Formula, Symmetry, Method, Maximum ρλ over the transport axes [×10⁻¹⁶ Ω m²]
hexagonal Sc3Si3Ag2Au, P-6m2, ML-DFT (r2SCAN), 70